Estimates for ideal, clean interfaces

Formula & Functional & Remark & Result \\
\hline
CrB(021) [Cmcm]/Ba₅Ta₄O₁₅(0001) [P-3m1] junction & ML-r2SCAN+rVV10 & this method failed a lab check: work of separation & ideal work of separation (W_sep) 0.59 J m-2 \\
NbN(10-10) [P-6m2]/Pd₃Sn(111) [Pm-3m] junction & ML-r2SCAN+rVV10 & - & ideal work of separation (W_sep) 1.61 J m-2 \\
Mo₂B(101) (CuAl2 type) covered by Ba(110) & ML-r2SCAN+rVV10 & this method has passed no lab check, and failed one on pairs that react & separation work 2.06 J m-2 \\
Ta₂Se₃(10-1) [P2₁/m]/NbAs(001) [I4₁md] junction & ML-r2SCAN+rVV10 & - & ideal work of separation (W_sep) 2.48 J m-2 \\
FeCo(110) [Pm-3m]/ZrH₂(101) [I4/mmm] junction & ML-r2SCAN+rVV10 & - & ideal work of separation (W_sep) 3.1 J m-2 \\
ZrAl₃(001) [I4/mmm]/NiSi(111) [Pnma] junction & ML-r2SCAN+rVV10 & - & ideal work of separation (W_sep) 3.58 J m-2 \\
P63/mmc TaS2(0001) on F-43m GaAs(110) & ML-r2SCAN+rVV10 & this method failed a lab check: work of separation & ideal work of separation (W_sep) 0.3 J m-2 \\
C2/m Ga4GeO8(20-1) on P-3m1 CaI2(0001) & ML-r2SCAN+rVV10 & - & ideal work of separation (W_sep) 0.19 J m-2 \\
Ba₂ZnAs₂(110) [Ibam]/LaCuOSe(100) [P4/nmm] junction & ML-r2SCAN+rVV10 & - & ideal work of separation (W_sep) 0.75 J m-2 \\
TaO₂(100) [P4₂/mnm]/La(111) [Fm-3m] junction & ML-r2SCAN+rVV10 & - & ideal work of separation (W_sep) 1.93 J m-2 \\
Al₂O₃(0001) (corundum structure) covered by Al₃Sc(111) & ML-r2SCAN+rVV10 & this method failed a lab check: a work of adhesion's change between two substrates & separation work 1.15 J m-2 \\
Hf(10-10) [P6₃/mmc]/Ta₂Ni(211) [I4/mcm] junction & ML-r2SCAN+rVV10 & - & ideal work of separation (W_sep) 4.53 J m-2 \\
Sn(100) [I4₁/amd]/SrSn(010) [Cmcm] junction & ML-r2SCAN+rVV10 & - & ideal work of separation (W_sep) 0.92 J m-2 \\
Ru(0001) [P6₃/mmc]/MoP(0001) [P-6m2] junction & ML-r2SCAN+rVV10 & - & ideal work of separation (W_sep) 5.64 J m-2 \\
Fm-3m Rh(100) on P21/c LaTaO4(001) & ML-r2SCAN+rVV10 & this method failed a lab check: work of separation & ideal work of separation (W_sep) 1.12 J m-2 \\
Ti₅Se₄(100) [I4/m]/Si₃N₄(10-10) [P6₃/m] junction & ML-r2SCAN+rVV10 & this method failed a lab check: work of separation & ideal work of separation (W_sep) 1.02 J m-2 \\
Co₂AlSi₂(11-20) [P-3m1]/Rh₂P(110) [Fm-3m] junction & ML-r2SCAN+rVV10 & - & ideal work of separation (W_sep) 3.61 J m-2 \\
TaN(100) [Fm-3m]/LiZnN(100) [F-43m] junction & ML-r2SCAN+rVV10 & this method failed a lab check: work of separation & ideal work of separation (W_sep) 2.05 J m-2 \\
TaSe₃(10-2) [P2₁/m]/FePt(101) [P4/mmm] junction & ML-r2SCAN+rVV10 & - & ideal work of separation (W_sep) 1.5 J m-2 \\
P21/m MoTe2(001) on P6/mmm BaAg5(11-21) & ML-r2SCAN+rVV10 & - & ideal work of separation (W_sep) 0.88 J m-2 \\
SrMg₂Bi₂(0001) [P-3m1]/BaSiF₆(11-20) [R-3m] junction & ML-r2SCAN+rVV10 & - & ideal work of separation (W_sep) 0.52 J m-2 \\
Al(111) [Fm-3m]/ScPt₃(100) [Pm-3m] junction & ML-r2SCAN+rVV10 & - & ideal work of separation (W_sep) 4.66 J m-2 \\
P63/mmc TaS2(0001) on R-3m CuCrO2(11-20) & ML-r2SCAN+rVV10 & this method failed a lab check: work of separation & ideal work of separation (W_sep) 0.86 J m-2 \\
Ti₂O(10-10) [P-3m1]/CaCO₃(0001) [R-3c] junction & ML-r2SCAN+rVV10 & this method failed a lab check: work of separation & ideal work of separation (W_sep) 1.59 J m-2 \\
Ti₂N(111) [P4₂/mnm]/Al(111) [Fm-3m] junction & ML-r2SCAN+rVV10 & - & ideal work of separation (W_sep) 3 J m-2 \\
Mo₃Ga(100) [Pm-3n]/TiGa₃(001) [I4/mmm] junction & ML-r2SCAN+rVV10 & - & ideal work of separation (W_sep) 4.01 J m-2 \\
Bi₂O₃(010) [P2₁/c]/SrO(100) [Fm-3m] junction & ML-r2SCAN+rVV10 & - & ideal work of separation (W_sep) 0.41 J m-2 \\
Fm-3m KH(100) on Fm-3m KI(100) & ML-r2SCAN+rVV10 & - & ideal work of separation (W_sep) 0.19 J m-2 \\
GdScO₃(100) [Pnma]/SnTe(110) [Fm-3m] junction & ML-r2SCAN+rVV10 & - & ideal work of separation (W_sep) 0.54 J m-2 \\
I4/mcm Ta2Si(112) on R-3m Sb(0001) & ML-r2SCAN+rVV10 & - & ideal work of separation (W_sep) 2.18 J m-2 \\
ZnS(100) [F-43m]/CaWO₄(001) [I4₁/a] junction & ML-r2SCAN+rVV10 & - & ideal work of separation (W_sep) 0.84 J m-2 \\
Ti₃Se₄(10-10) [P6₃/m]/Ta₃Al₂C(110) [P4₁32] junction & ML-r2SCAN+rVV10 & - & ideal work of separation (W_sep) 2.21 J m-2 \\